# Output of a DFT surrogate for known or invented materials

Task: estimate the ML-r2SCAN with HSE06 band edges result for F on O's site in Mg2Ge3O8 [C2/m] (in the growth that favours it most) (remark: further charges may be stable).
Answer: formation energy in the +1 charge state with the Fermi level at the valence band maximum -2.40 eV

Q: What does ML-r2SCAN+rVV10 with HSE06 band edges give for a calcium atom occupying a zinc lattice site (Ca(Zn)) in cubic Zn₄Te₃Se [P4̄3m] (growth conditions giving the lowest defect formation energy) (remark: further charges may be stable)?
A: The formation energy in the +1 charge state with the Fermi level at the valence band maximum is 1.53 eV.

Task: estimate the ML-r2SCAN with HSE06 band edges result for a chlorine atom occupying an oxygen lattice site (Cl(O)) in perovskite CaSnO₃ (growth conditions giving the lowest defect formation energy) (remark: further charges may be stable).
Answer: formation energy in the +1 charge state with the Fermi level at the valence band maximum -0.49 eV

Q: What does ML-r2SCAN with HSE06 band edges give for a nitrogen atom occupying an oxygen lattice site (N(O)) in tetragonal SrO [P4₃2₁2] (growth conditions giving the lowest defect formation energy) (remark: further charges may be stable)?
A: The formation energy in the +1 charge state with the Fermi level at the valence band maximum is 0.08 eV.

Q: What does ML-r2SCAN+rVV10 with HSE06 band edges give for a zinc atom occupying a cadmium lattice site (Zn(Cd)) in tetragonal MgCdSe₂ [P4̄m2] (growth conditions giving the lowest defect formation energy) (remark: further charges may be stable)?
A: The formation energy in the +1 charge state with the Fermi level at the valence band maximum is 0.29 eV.

Task: estimate the ML-r2SCAN with HSE06 band edges result for a chlorine atom occupying an oxygen lattice site (Cl(O)) in orthorhombic Ca₂GeO₄ [Pnma] (growth conditions giving the lowest defect formation energy) (remark: further charges may be stable).
Answer: formation energy in the +1 charge state with the Fermi level at the valence band maximum -1.76 eV

Task: estimate the ML-r2SCAN with HSE06 band edges result for hydrogen in an interstitial position (Hᵢ) in monoclinic Cd₃O(SO₄)₂ [P2₁/m] (growth conditions giving the lowest defect formation energy) (remark: further charges may be stable).
Answer: formation energy in the +1 charge state with the Fermi level at the valence band maximum -1.98 eV

Q: What does ML-r2SCAN+rVV10 with HSE06 band edges give for a bromine atom occupying a sulfur lattice site (Br(S)) in rhombohedral CdInPS [R3m] (growth conditions giving the lowest defect formation energy) (remark: further charges may be stable)?
A: The formation energy in the +1 charge state with the Fermi level at the valence band maximum is -0.74 eV.

Q: What does ML-r2SCAN with HSE06 band edges give for a nitrogen atom occupying an oxygen lattice site (N(O)) in monoclinic Sr₆Y₂Al₄O₁₅ [C2] (growth conditions giving the lowest defect formation energy) (remark: further charges may be stable)?
A: The formation energy in the +1 charge state with the Fermi level at the valence band maximum is 0.65 eV.

Q: What does ML-r2SCAN with HSE06 band edges give for a cerium atom occupying a lanthanum lattice site (Ce(La)) in monoclinic AgLaSe₂ [C2/c] (growth conditions giving the lowest defect formation energy) (remark: further charges may be stable)?
A: The formation energy in the +1 charge state with the Fermi level at the valence band maximum is -0.19 eV.

Task: estimate the ML-r2SCAN with HSE06 band edges result for La on Ca's site in CaAgSb [Pnma] (in the growth that favours it most) (remark: further charges may be stable).
Answer: formation energy in the +1 charge state with the Fermi level at the valence band maximum 0.57 eV

Q: What does ML-r2SCAN with HSE06 band edges give for hydrogen in an interstitial position (Hᵢ) in monoclinic LaLiTeS [P2₁/c] (growth conditions giving the lowest defect formation energy) (remark: further charges may be stable)?
A: The formation energy in the +1 charge state with the Fermi level at the valence band maximum is 0.63 eV.

Task: estimate the ML-r2SCAN with HSE06 band edges result for a technetium atom occupying a vanadium lattice site (Tc(V)) in monoclinic V₂O₅ [Cc] (growth conditions giving the lowest defect formation energy) (remark: further charges may be stable).
Answer: formation energy in the +1 charge state with the Fermi level at the valence band maximum -1.26 eV

Task: estimate the ML-r2SCAN with HSE06 band edges result for a platinum atom occupying a tantalum lattice site (Pt(Ta)) in orthorhombic CsTaB₂O₆ [Pmn2₁] (growth conditions giving the lowest defect formation energy) (remark: further charges may be stable).
Answer: formation energy in the +1 charge state with the Fermi level at the valence band maximum 0.98 eV

Task: estimate the ML-r2SCAN+rVV10 with HSE06 band edges result for a chlorine monovacancy (V(Cl)) in triclinic K₄LiPt₂BrCl₁₂ [P1] (growth conditions giving the lowest defect formation energy) (remark: further charges may be stable).
Answer: formation energy in the +1 charge state with the Fermi level at the valence band maximum -0.21 eV

Task: estimate the ML-r2SCAN+rVV10 with HSE06 band edges result for a gallium atom occupying a copper lattice site (Ga(Cu)) in triclinic Cu₆NbVSe₈ [P1] (growth conditions giving the lowest defect formation energy) (remark: further charges may be stable).
Answer: formation energy in the +1 charge state with the Fermi level at the valence band maximum 0.67 eV